a film of I4_1md NbAs(001) on Cmcm Al2TiO5(011) was studied in ML-r2SCAN+rVV10 with HSE06 band edges (remark: this method failed a lab check), where its electron injection barrier equals 0.7 eV.
BaSrNCl [No. 166] was studied in ML-r2SCAN+rVV10, where its effective mass (holes) equals 9 mₑ.
ordered Na1.5Li1.5SbS2O2 [No. 15] was studied in ML-DFT-r2SCAN, where its mean linear CTE at 300 K equals 24 10⁻⁶/K.
Within ML-DFT-HSE06, Li3PaSe8 [No. 121] is found to have an estimated bandgap energy of 1.7 eV.
SrCa4Ag2S4 [No. 186] was studied in ML-r2SCAN+rVV10, where its effective mass (holes) equals 0.6 mₑ.
Within ML-DFT-r2SCAN, KZn4AsO7 [P63mc] (remark: without LO-TO splitting) is found to have a highest phonon wavenumber at q = 0 (without LO–TO splitting) of 752 cm^-1.
monolayer ZrSe3 on NbS2 was studied in ML-r2SCAN+rVV10 with HSE06 band edges (remark: this method failed a lab check), where its electron injection barrier equals 1.1 eV.
Within ML-DFT-r2SCAN, LaSc(BiO3)2 [No. 148] is found to have a static dielectric constant ε0 of 50.